Surrogate-model predictions

[estimated DFT-HSE06] 3C-SiC in F-43m, vacancy of C next to interstitial Fe: binding energy (isolated defects minus complex) for E_F at midgap = 1.19 eV
[ML-estimated DFT-HSE06] zinc-blende CdTe in F-43m, interstitial H next to interstitial Mn: binding energy (isolated defects minus complex) for neutral pair from neutral constituents = 1.14 eV
[ML-predicted DFT-r2SCAN] bixbyite yttria, diffusion of the S_O-V_O complex, neutral charge state: migration barrier = 2.95 eV
[ML-DFT-HSE06] β-Si3N4 in P63/m, Mn on Si's site next to Na on Si's site: binding energy (isolated defects minus complex) for (Mn_Si-Na_Si)^{2-} from Mn_Si^{0} + Na_Si^{2-} = 1.21 eV
[ML-DFT-HSE06] wurtzite zinc(II) oxide in No. 186, complex formed by a tellurium substitutional on oxygen and a silicon substitutional on zinc: binding energy (isolated defects minus complex) for neutral pair from neutral constituents = -0.13 eV
[ML-DFT-HSE06] α-quartz SiO2 in P3221, Ag on Si's site next to Sc on Si's site: binding energy (isolated defects minus complex) for E_F at the VBM = 1.07 eV
[ML-estimated DFT-HSE06] HfO2 in Pca21, Ti on Hf's site next to interstitial vanadium (V, which isn't a vacancy): binding energy (isolated defects minus complex) for neutral pair from neutral constituents = 1.32 eV
[ML-estimated DFT-r2SCAN] wurtzite aluminum nitride, interstitial silicon diffusion, 2+ charge state: migration barrier = 1.12 eV
[ML-predicted DFT-HSE06] zircon-type ZrSiO4, interstitial bromine diffusion, 1+ charge state: migration barrier = 0.28 eV
[ML-predicted DFT-HSE06] ordered Hf0.5Zr0.5O2 in No. 7, complex formed by lithium in an interstitial position and a phosphorus substitutional on zirconium, an ordered alloy (remark: shallow levels aren't counted): (0/2+) thermodynamic transition level above the valence band edge = 4.15 eV
[ML-predicted DFT-HSE06] wurtzite BeO in P63mc, Zn on Be's site next to interstitial Ni: binding energy (isolated defects minus complex) for (Zn_Be-Ni_i)^{2+} from Zn_Be^{0} + Ni_i^{2+} = 0.18 eV
[estimated DFT-HSE06] zinc-blende AlAs in F-43m, B on Al's site next to Mg on Al's site: binding energy (isolated defects minus complex) for (B_Al-Mg_Al)^{-} from B_Al^{0} + Mg_Al^{-} = 0.09 eV
[estimated DFT-HSE06] orthorhombic yttrium trifluoride, interstitial arsenic diffusion, 1- charge state: migration barrier = 0.56 eV
[ML-predicted DFT-HSE06] diamond cubic silicon, complex formed by zinc at a substitutional site and gold at a substitutional site (remark: shallow levels aren't counted): (0/+) thermodynamic transition level above the valence band edge = 0.14 eV
[surrogate DFT-HSE06] cubic diamond (carbon), complex formed by manganese in an interstitial position and a carbon vacancy: binding energy (isolated defects minus complex) for (V_C-Mn_i)^{+} from V_C^{0} + Mn_i^{+} = 7.24 eV
[ML-predicted DFT-HSE06] monoclinic zirconium dioxide in No. 14, complex formed by zirconium on the oxygen site and a tin substitutional on zirconium (remark: shallow levels aren't counted): (3-/2-) thermodynamic transition level above the valence band edge = 5.19 eV
[estimated DFT-HSE06] hexagonal gallium(III) nitride, complex formed by lithium in an interstitial position and beryllium in an interstitial position: binding energy (isolated defects minus complex) for E_F at midgap = -0.76 eV
[ML-DFT-r2SCAN] fcc iridium, interstitial fluorine diffusion: migration barrier = 1.13 eV
[surrogate DFT-HSE06] zinc-blende gallium(III) phosphide, interstitial tantalum diffusion, 2+ charge state: migration barrier = 1.86 eV
[ML-estimated DFT-HSE06] theta-aluminum oxide, complex formed by a lanthanum substitutional on aluminum and an arsenic substitutional on oxygen (remark: shallow levels aren't counted): (+/2+) thermodynamic transition level below the conduction band edge = 5.02 eV
[ML-estimated DFT-HSE06] cubic scandia in No. 206, complex formed by fluorine in an interstitial position and a boron substitutional on scandium: binding energy (isolated defects minus complex) for E_F at midgap = 0.66 eV
[estimated DFT-HSE06] periclase (magnesia), complex formed by magnesium on the oxygen site and a beryllium substitutional on magnesium: binding energy (isolated defects minus complex) for (Be_Mg-Mg_O)^{2-} from Be_Mg^{0} + Mg_O^{2-} = 2.02 eV
[ML-estimated DFT-HSE06] beta-gallium(III) oxide, complex formed by a tellurium substitutional on oxygen and a tantalum substitutional on gallium (remark: shallow levels aren't counted): (4+/6+) thermodynamic transition level above the valence band edge = 0.45 eV
[surrogate DFT-HSE06] IGZO (InGaZnO4) in No. 10, complex formed by a vacancy on the indium sublattice and a titanium substitutional on indium, an ordered alloy (remark: shallow levels aren't counted): (-/+) thermodynamic transition level above the valence band edge = 1.04 eV